Approximate values from a learned model for real and hypothetical materials:

compound & symmetry & case & theory & remark & transition level above valence band (+1/0) [eV] \\
\hline
Ba2ZrTiO6 & R3m & Nb on Zr's site & ML-HSE06 & further charges may be stable & 3.68 \\
AgHg2AlS4 & I-42m & Gd on Al's site & ML-HSE06 & further charges may be stable; 4f levels left out & 0.15 \\
SrAs2 & C2/c & O on As's site & ML-HSE06 & further charges may be stable & 0.23 \\
orthorhombic Ba$_{8}$Ti$_{3}$Ge$_{3}$S$_{20}$ & Fmm2 & niobium substitutional on titanium & ML-r2SCAN with HSE06 band edges & further charges may be stable & 1.62 \\
Ag2Sc2SeS3 & C2 & S on Sc's site & ML-HSE06 & further charges may be stable & 0.48 \\
orthorhombic dimagnesium silicate & Pnma & fluorine substitutional on oxygen & ML-HSE06 & further charges may be stable & 5.64 \\
trigonal Nb$_{3}$SBr$_{7}$ & P3m1 & selenium substitutional on bromine & ML-r2SCAN+rVV10 with HSE06 band edges & further charges may be stable & 0.14 \\
tetragonal Zn$_{5}$OSe$_{4}$ & I$\bar{4}$m2 & hydrogen in an interstitial position & ML-r2SCAN with HSE06 band edges & further charges may be stable & 1.87 \\
monoclinic Sr$_{6}$SeS$_{5}$ & C2/m & fluorine substitutional on selenium & ML-HSE06 & further charges may be stable & 3.31 \\
orthorhombic BaHgSe$_{2}$ & Pmc2$_{1}$ & europium substitutional on mercury & ML-r2SCAN+rVV10 with HSE06 band edges & further charges may be stable & 0.62 \\
rhombohedral scandium orthoborate & R$\bar{3}$c & nitrogen substitutional on oxygen & ML-HSE06 & further charges may be stable & 1.63 \\
InNb3O9 & Cc & W on Nb's site & ML-r2SCAN with HSE06 band edges & further charges may be stable & 3.55 \\
InGaS3 & Cmc21 & Cr on Ga's site & ML-r2SCAN+rVV10 with HSE06 band edges & further charges may be stable & 0.71 \\
rhombohedral K$_{3}$Ag$_{3}$As$_{2}$ & R$\bar{3}$m & strontium substitutional on silver & ML-HSE06 & further charges may be stable & 1.50 \\
trigonal PoTeSe & P$\bar{3}$m1 & fluorine substitutional on selenium & ML-HSE06 & further charges may be stable & 0.58 \\
monoclinic ordered Mg$_{0.125}$Zn$_{0.875}$O & Cm & chlorine substitutional on oxygen & ML-r2SCAN with HSE06 band edges & further charges may be stable & 2.78 \\